# ML estimates for materials that may not exist

We ran ML-r²SCAN+D3 on Ge18S76Si6 glass (remark: a learned potential made the glass) and found that its estimated bandgap without tail states is 2.50 eV.
When amorphous Ge33Si21Ga11S35 is calculated with ML-r²SCAN+D3 (remark: a learned potential made the glass), the estimated bandgap without tail states is 1.55 eV.
When Y2O3-SiO2-TiO2-Al2O3 glass (28.7 mol% Y2O3, 12 mol% TiO2 and 4.7 mol% Al2O3, balance SiO2) is calculated with ML-HSE06 (remark: a learned potential made the glass), the estimated Eg including tail states is 4.82 eV.
We ran ML-HSE06 on MgO-SiO2-Al2O3 glass (30.9 mol% SiO2 and 14.3 mol% Al2O3, balance MgO) (remark: a learned potential made the glass) and found that its estimated Eg including tail states is 5.13 eV.
When amorphous Ge21Ga23Se43Te13 is calculated with ML-HSE06 (remark: a learned potential made the glass), the estimated bandgap without tail states is 2.03 eV.
We ran ML-r2SCAN on melt-quenched amorphous 87.6SiO2-7.9La2O3-4.5Y2O3 (mol%) (remark: a learned potential made the glass) and found that its estimated Eg including tail states is 4.58 eV.
When Ga2O3-SiO2-MgO glass (33.3 mol% SiO2 and 21.7 mol% MgO, balance Ga2O3) is calculated with ML-HSE06 (remark: a learned potential made the glass), the estimated Eg including tail states is 4.52 eV.
We ran ML-HSE06 on As4Ge12Sb25Te59 glass (remark: a learned potential made the glass) and found that its estimated bandgap without tail states is 1.22 eV.
We ran ML-r2SCAN on SiO2-Al2O3 glass (29.9 mol% Al2O3, balance SiO2) (remark: a learned potential made the glass) and found that its estimated Eg including tail states is 4.61 eV.
When amorphous Sb11Ga7Se58Te24 is calculated with ML-r²SCAN+D3 (remark: a learned potential made the glass), the estimated bandgap without tail states is 1.04 eV.
When amorphous As49Si10Ga41 is calculated with ML-HSE06 (remark: a learned potential made the glass), the estimated bandgap without tail states is 2.01 eV.
We ran ML-r2SCAN on amorphous Si87Mg13 oxynitride with 37% N (remark: a learned potential made the glass) and found that its estimated Eg including tail states is 3.55 eV.
When amorphous La47Si37Y9Ti7 oxide is calculated with ML-HSE06 (remark: a learned potential made the glass), the estimated Eg including tail states is 5.16 eV.
When As31Ge6S35Se28 glass is calculated with ML-r²SCAN+D3 (remark: a learned potential made the glass), the estimated bandgap without tail states is 1.96 eV.
When Ga12Si6Te82 glass is calculated with ML-r²SCAN+D3 (remark: a learned potential made the glass), the estimated bandgap without tail states is 0.95 eV.
When MgO-Al2O3-SiO2 glass (25.8 mol% Al2O3 and 21.4 mol% SiO2, balance MgO) is calculated with ML-HSE06 (remark: a learned potential made the glass), the estimated Eg including tail states is 5.02 eV.
When amorphous Si28Ga13Te59 is calculated with ML-HSE06 (remark: a learned potential made the glass), the estimated bandgap without tail states is 1.76 eV.
We ran ML-HSE06 on Ge24Sb13Se63 glass (remark: a learned potential made the glass) and found that its estimated bandgap without tail states is 2.19 eV.
We ran ML-r²SCAN+D3 on As34Sb19Si47 glass (remark: a learned potential made the glass) and found that its estimated bandgap without tail states is 1.39 eV.
When Ga15Sb47Si6Te32 glass is calculated with ML-r²SCAN+D3 (remark: a learned potential made the glass), the estimated bandgap without tail states is 1.04 eV.
When Ge47Se46Si7 glass is calculated with ML-HSE06 (remark: a learned potential made the glass), the estimated bandgap without tail states is 1.77 eV.
We ran ML-r2SCAN on Si0.67Al0.33OxNy glass (N/(N+O) = 0.39) (remark: a learned potential made the glass) and found that its estimated Eg including tail states is 3.61 eV.
We ran ML-r²SCAN+D3 on amorphous Sb20Te80 (remark: a learned potential made the glass) and found that its estimated bandgap without tail states is 0.85 eV.
When La2O3-Al2O3-SiO2-Y2O3 glass (29.3 mol% Al2O3, 27.6 mol% SiO2 and 6 mol% Y2O3, balance La2O3) is calculated with ML-HSE06 (remark: a learned potential made the glass), the estimated Eg including tail states is 5.37 eV.
When As25Ga10Ge9S18Se38 glass is calculated with ML-r²SCAN+D3 (remark: a learned potential made the glass), the estimated bandgap without tail states is 1.71 eV.
When amorphous Sb27As24Te35Se14 is calculated with ML-r²SCAN+D3 (remark: a learned potential made the glass), the estimated bandgap without tail states is 1.09 eV.
When SiO2-Al2O3-Sc2O3 glass (24.5 mol% Al2O3 and 15.4 mol% Sc2O3, balance SiO2) is calculated with ML-HSE06 (remark: a learned potential made the glass), the estimated Eg including tail states is 5.59 eV.
We ran ML-HSE06 on MgO-Al2O3-SiO2-TiO2 glass (23.8 mol% SiO2, 19 mol% Al2O3 and 9.5 mol% TiO2, balance MgO) (remark: a learned potential made the glass) and found that its estimated Eg including tail states is 4.77 eV.
We ran ML-HSE06 on amorphous As89Ti11 oxynitride with 14% N (remark: a learned potential made the glass) and found that its estimated Eg including tail states is 3.38 eV.
We ran ML-r²SCAN+D3 on amorphous Ge43S26Te31 (remark: a learned potential made the glass) and found that its estimated bandgap without tail states is 1.23 eV.
When La0.76Sr0.24OxNy glass (N/(N+O) = 0.07) is calculated with ML-r2SCAN (remark: a learned potential made the glass), the estimated Eg including tail states is 2.61 eV.
When Ge36Se16Ta21Te27 glass is calculated with ML-r²SCAN+D3 (remark: a learned potential made the glass), the estimated bandgap without tail states is 1.49 eV.